About these data: all values are estimated by a machine-learned model of the named method and are neither calculated nor measured. Some random noise has been added.

For interstitial O at the buried interface of amorphous Hf0.9Si0.1O1.45N0.36-covered SiGe(001) (remark: an idealized interface; a learned potential made the glass), the solute segregation energy (energy with the dopant at its preferred interface site less that with it in the semiconductor) at the estimated r2SCAN level of theory is 0.2 eV.
For the interfacial segregation energy for Ti at an interstitial site at an interface site in the Ti5Sn3/Si(111) stack (remark: an idealized interface), the estimated r2SCAN value is -2.78 eV.
The value we adopt for the estimated r2SCAN segregation energy (negative when the best interface site is more stable than a site inside the semiconductor) of C occupying one Ge site at an interface site in the La/Ge(001) stack (remark: an idealized interface) is about -1.7 eV.
The segregation energy (best interface site versus semiconductor bulk, negative values favour pile-up) for the Ta2B/Si(001) heterointerface hosting Se on the Si sublattice (remark: an idealized interface), according to estimated r2SCAN, is about -1.49 eV.
The estimated r2SCAN number for the segregation energy per atom (most stable interface position minus a position inside the semiconductor) of a single Pt interstitial at the interface between CoAl and Si(001) (remark: an idealized interface) is -1.9 eV.
Estimated r2SCAN | Hf3Ge2 on Si(001) with the Cu interstitial at the interface (remark: an idealized interface) | interface segregation energy (lowest-energy interface site minus semiconductor bulk site) | -1.5 eV
Note that the estimated r2SCAN bulk-to-interface segregation energy for Si substituting for Ge at the junction of Ti3Cu4 and Ge(001) (remark: an idealized interface) is 0.15 eV.
Q: What is the estimated r2SCAN bulk-to-interface transfer energy (dopant energy at the best interface site minus that in the semiconductor) for interstitial Co at the boundary between Si(110) and a film of Hf5Ge3 (remark: an idealized interface)? A: -2.88 eV.
If you need the energy of segregation (dopant at the optimal interface site minus dopant in the semiconductor) for one N atom in an interstitial position at the interface between Li and Si(001) (remark: an idealized interface), estimated r2SCAN gives about -1.51 eV.
Modelling a single In atom replacing Si at the interface of Si(111) with an overlayer of Pd5In3 (remark: an idealized interface) with estimated r2SCAN, one finds that the segregation energy per dopant atom is -1.6 eV.
For the segregation energy (best interface site versus semiconductor bulk, negative values favour pile-up) for Sb on the Si sublattice at the boundary between Si(001) and a film of amorphous HfO2 (remark: an idealized interface; a learned potential made the glass), the estimated r2SCAN value is -0.5 eV.
This section concerns one Be atom in place of a host Si atom at the Ca/Si(111) interface (remark: an idealized interface), whose segregation energy in estimated r2SCAN is -1.3 eV.
The estimated r2SCAN prediction for the solute segregation energy (energy with the dopant at its preferred interface site less that with it in the semiconductor) of an interstitial Zn atom at the Si(001) face beneath a layer of Sc3Si5 (remark: an idealized interface) is about -2.1 eV.
The estimated r2SCAN prediction for the segregation energy per dopant atom of the YPt2/Si(110) interface with a single Ni interstitial (remark: an idealized interface) is -1.2 eV.
[estimated r2SCAN] The segregation energy for an interface between amorphous TaYO4 and Si(001) containing the B interstitial (remark: an idealized interface; a learned potential made the glass) is about -2.52 eV.
For the Ga-on-Si substitution at the interface that Si(001) forms with amorphous Tb2O3 (remark: an idealized interface; a learned potential made the glass), we find the estimated r2SCAN segregation energy (minimum dopant energy over interface sites minus its energy within the semiconductor) to be -0.65 eV.
We report the estimated r2SCAN segregation energy per dopant atom for the Al interstitial at the Si(111) face beneath a layer of Pt (remark: an idealized interface) as -3.4 eV.
With exchange and correlation described by estimated r2SCAN, the segregation energy (minimum dopant energy over interface sites minus its energy within the semiconductor) for the Be-on-Si substitution located at the Si(001)/amorphous Ta0.7La0.3O2.2 boundary (remark: an idealized interface; a learned potential made the glass) is -0.8 eV.
